Output of a DFT surrogate for real and hypothetical materials:

formula	space group	functional	result
Mg2NbMoO6	Immm	ML-r²SCAN	high-frequency dielectric constant ε∞ (r2SCAN) 5.4
Bi2Th3O9	I-4m2	ML-HSE	clamped-ion dielectric permittivity ε(∞) 5.0
BaAg2CdV2O8	P-3	ML-r²SCAN	clamped-ion dielectric permittivity ε(∞) 4.3
Rb2CoBr4	Pnma	ML-r²SCAN+U+rVV10 and HSE06	clamped-ion dielectric permittivity ε(∞) 2.8
ZnAlAsS	R3m	ML-r²SCANh	clamped-ion dielectric permittivity ε(∞) 6.5
AgVF6	R-3	ML-r²SCAN+U and HSE06	clamped-ion dielectric permittivity ε(∞) 3.4
LiNbO2	R3m	ML-r²SCAN	clamped-ion dielectric permittivity ε(∞) 8
La2CuGeTe2O8	P21/c	ML-r²SCAN	clamped-ion dielectric permittivity ε(∞) 4.7
KGd2ONI2	Pnma	ML-r²SCAN	high-frequency dielectric constant ε∞ (r2SCAN) 4.4
MgSnO3	R-3	ML-HSE	clamped-ion dielectric permittivity ε(∞) 3.5
Na2LiAl2VO6	C2	ML-r²SCAN	high-frequency dielectric constant ε∞ (r2SCAN) 3.5
KCuCl3·2H2O	P-1	ML-r²SCAN+U and HSE06	clamped-ion dielectric permittivity ε(∞) 2.7
AlSeBr	Pbca	ML-r²SCAN	high-frequency dielectric constant ε∞ (r2SCAN) 3.8
TeS2	P-3m1	ML-HSE06+D3	clamped-ion dielectric permittivity ε(∞) 17
Ba3SiTe3W6I8	P-4	ML-r²SCAN	clamped-ion dielectric permittivity ε(∞) 7.6
Rb5Re(CN)6	C2/m	ML-r²SCAN	high-frequency dielectric constant ε∞ (r2SCAN) 2.7